Properties predicted by machine learning (not simulated directly):

With ML-HSE06 with spin–orbit coupling, we obtain for AlAs0.8125P0.1875/In0.5625Al0.25Ga0.1875P on In0.125Ga0.875As(001) (remark: this method failed a lab check) a conduction band lineup (In0.5625Al0.25Ga0.1875P measured from AlAs0.8125P0.1875) of 0.2 eV.

With ML-HSE06 with spin–orbit coupling, we obtain for AlSb0.375As0.625/InP, coherently strained to (110)-oriented In0.5625Ga0.4375As (remark: this method failed a lab check) a conduction band lineup (InP measured from AlAs0.625Sb0.375) of -0.6 eV.

With ML-HSE06 with spin–orbit coupling, we obtain for GaAs/Mg0.125Zn0.875Se, coherently strained to (001)-oriented GaAs (remark: this method failed a lab check) a conduction band lineup (Zn0.875Mg0.125Se measured from GaAs) of 0.1 eV.

Calculations on GaSb/In0.125Al0.875As0.1875Sb0.8125, coherently strained to (001)-oriented AlAs with ML-HSE06 with spin–orbit coupling (remark: this method failed a lab check) yield a conduction band lineup (In0.125Al0.875As0.1875Sb0.8125 measured from GaSb) of -0.2 eV.

With ML-HSE06 with spin–orbit coupling, we obtain for Ge0.875Si0.125/Ge0.21875Si0.78125, coherently strained to (110)-oriented Ge0.9Sn0.1 (remark: this method failed a lab check) a conduction band lineup (Si0.78125Ge0.21875 measured from Si0.125Ge0.875) of -0.2 eV.

With ML-HSE06 with spin–orbit coupling, we obtain for Cd0.6875Hg0.3125Te/Hg0.375Cd0.625Se0.5625Te0.4375, coherently strained to (001)-oriented CdTe (remark: this method failed a lab check) a conduction band lineup (Hg0.375Cd0.625Se0.5625Te0.4375 measured from Hg0.3125Cd0.6875Te) of -0.4 eV.

With ML-HSE06 with spin–orbit coupling, we obtain for GaN/Mg0.125Cd0.1875Zn0.6875O, coherently strained to (0001)-oriented AlN (remark: this method failed a lab check) a conduction band lineup (Mg0.125Cd0.1875Zn0.6875O measured from GaN) of -0.7 eV.

Calculations on In0.125Ga0.875As0.375P0.625/GaP0.875Sb0.125 on GaAs(001) with ML-HSE06 with spin–orbit coupling (remark: this method failed a lab check) yield a conduction band lineup (GaP0.875Sb0.125 measured from In0.125Ga0.875As0.375P0.625) of -0.1 eV.

Calculations on CdSe/Mg0.0625Zn0.9375Te, coherently strained to (001)-oriented GaSb with ML-HSE06 with spin–orbit coupling (remark: this method failed a lab check) yield a conduction band lineup (Zn0.9375Mg0.0625Te measured from CdSe) of 1.4 eV.

Calculations on Al0.25In0.75As/Ga0.5625Al0.4375Sb, coherently strained to (001)-oriented InAs with ML-HSE06 with spin–orbit coupling (remark: this method failed a lab check) yield a conduction band lineup (Al0.4375Ga0.5625Sb measured from In0.75Al0.25As) of 1.0 eV.

With ML-HSE06 with spin–orbit coupling, we obtain for Cd0.5625Zn0.4375Se/Zn0.5625Cd0.1875Mg0.25S0.625Se0.375, coherently strained to (001)-oriented InP (remark: this method failed a lab check) a conduction band lineup (Zn0.5625Cd0.1875Mg0.25S0.625Se0.375 measured from Zn0.4375Cd0.5625Se) of 0.5 eV.

Calculations on InP/Al0.1875Ga0.8125As on GaAs(001) with ML-HSE06 with spin–orbit coupling (remark: this method failed a lab check) yield a conduction band lineup (Al0.1875Ga0.8125As measured from InP) of 0.3 eV.

Calculations on Al0.875Ga0.125As0.125P0.875/In0.625Al0.25Ga0.125P on In0.47Al0.53As(001) with ML-HSE06 with spin–orbit coupling (remark: this method failed a lab check) yield a conduction band lineup (In0.625Al0.25Ga0.125P measured from Al0.875Ga0.125As0.125P0.875) of 0.3 eV.

Calculations on In0.25Ga0.75As0.6875P0.3125/AlSb0.3125As0.6875, coherently strained to (110)-oriented Ge with ML-HSE06 with spin–orbit coupling (remark: this method failed a lab check) yield a conduction band lineup (AlAs0.6875Sb0.3125 measured from In0.25Ga0.75As0.6875P0.3125) of -0.1 eV.

Calculations on In0.375Ga0.625P0.5Sb0.5/Al0.125Ga0.875Sb on InP(001) with ML-HSE06 with spin–orbit coupling (remark: this method failed a lab check) yield a conduction band lineup (Al0.125Ga0.875Sb measured from In0.375Ga0.625P0.5Sb0.5) of 0.3 eV.

With ML-HSE06 with spin–orbit coupling, we obtain for Al0.4375Ga0.5625As/Al0.1875Ga0.8125As on GaAs(110) (remark: this method failed a lab check) a conduction band lineup (Al0.1875Ga0.8125As measured from Al0.4375Ga0.5625As) of -0.2 eV.

Calculations on In0.5Al0.5As/In0.25Al0.75As0.875P0.125 on InP(001) with ML-HSE06 with spin–orbit coupling (remark: this method failed a lab check) yield a conduction band lineup (In0.25Al0.75As0.875P0.125 measured from In0.5Al0.5As) of 0.2 eV.

With ML-HSE06 with spin–orbit coupling, we obtain for Zn0.75Hg0.25S/Al0.0625Ga0.9375As0.3125Sb0.6875, coherently strained to (001)-oriented AlAs0.1875Sb0.8125 (remark: this method failed a lab check) a conduction band lineup (Al0.0625Ga0.9375As0.3125Sb0.6875 measured from Hg0.25Zn0.75S) of 0.4 eV.

Calculations on Ga0.875In0.125N/In0.25Al0.5625Ga0.1875N, coherently strained to (0001)-oriented GaN with ML-HSE06 with spin–orbit coupling (remark: this method failed a lab check) yield a conduction band lineup (In0.25Al0.5625Ga0.1875N measured from In0.125Ga0.875N) of 0.3 eV.

With ML-HSE06 with spin–orbit coupling, we obtain for Ga0.0625In0.9375Sb/Ga0.25In0.75Sb, coherently strained to (001)-oriented In0.8125Al0.1875Sb (remark: this method failed a lab check) a conduction band lineup (In0.75Ga0.25Sb measured from In0.9375Ga0.0625Sb) of 0.0 eV.

With ML-HSE06 with spin–orbit coupling, we obtain for ZnSe0.8125S0.1875/Al0.875Ga0.125As0.875P0.0625Sb0.0625, coherently strained to (001)-oriented Al0.8125Ga0.1875As (remark: this method failed a lab check) a conduction band lineup (Al0.875Ga0.125As0.875P0.0625Sb0.0625 measured from ZnS0.1875Se0.8125) of 0.2 eV.

Calculations on In0.375Al0.625P/AlSb on InAs(001) with ML-HSE06 with spin–orbit coupling (remark: this method failed a lab check) yield a conduction band lineup (AlSb measured from In0.375Al0.625P) of 0.8 eV.

Calculations on Zn0.4375Cd0.5625Se/In0.0625Al0.9375As on GaSb(001) with ML-HSE06 with spin–orbit coupling (remark: this method failed a lab check) yield a conduction band lineup (In0.0625Al0.9375As measured from Zn0.4375Cd0.5625Se) of 0.5 eV.

With ML-HSE06 with spin–orbit coupling, we obtain for In0.0625Al0.875Ga0.0625Sb/InAs, coherently strained to (001)-oriented InP (remark: this method failed a lab check) a conduction band lineup (InAs measured from In0.0625Al0.875Ga0.0625Sb) of -1.0 eV.